Machine-learning estimates, not calculations

Si3N4 (P63/m, hexagonal), diffusion of N-site C via N vacancies, β-phase, 2+ charge state; ML-estimated r2SCAN; migration barrier: 4 eV
alpha-Al2O3 (R-3c, rhombohedral), Li_i–Ti_Al center; ML-estimated HSE06; pair binding energy (n-type limit, EF = Ec, positive means attraction): 0.62 eV
AlN, diffusion of N-site As via N vacancies, 3+ charge state; surrogate HSE06; migration barrier: 3.33 eV
Si, F_i–Cr_i center; ML-predicted HSE06; pair binding energy (n-type limit, EF = Ec, positive means attraction): 1.05 eV
monoclinic HfO2 (P21/c), Fe on Hf's site next to interstitial Li; ML-HSE06; pair binding energy (Fe_Hf^2- + Li_i^+ ⇌ (Fe_Hf-Li_i)^-, positive means attraction): 1.19 eV
4H-SiC (P63mc), Ga on C's site next to Mg on Si's site; surrogate HSE06 (remark: shallow levels aren't counted); (+/0) defect level above the top of the valence band: 0.73 eV
HfZrO4 (Pc), Zn on Zr's site next to a vacancy of Zr, an ordered alloy; ML-predicted HSE06; pair binding energy (Zn_Zr^- + V_Zr^0 ⇌ (Zn_Zr-V_Zr)^-, positive means attraction): 1.05 eV
monoclinic ZrO2, Mg_Zr–In_Zr center; ML-estimated HSE06 (remark: shallow levels aren't counted); (0/-) defect level above the top of the valence band: 1.01 eV
monoclinic Ga2O3, V_O–P_Ga center; surrogate HSE06; pair binding energy (n-type limit, EF = Ec, positive means attraction): 0.43 eV
rutile SnO2 (P42/mnm), La on Sn's site next to Si on O's site; ML-estimated HSE06 (remark: shallow levels aren't counted); (3+/+) defect level above the top of the valence band: 2.05 eV
GaN, Ta_Ga–P_N center; ML-HSE06; pair binding energy (P_N^0 + Ta_Ga^0 ⇌ (P_N-Ta_Ga)^0, positive means attraction): 0.33 eV
GaAs, O_As–F_As center; ML-HSE06; pair binding energy (neutral pair from neutral constituents, positive means attraction): 0.98 eV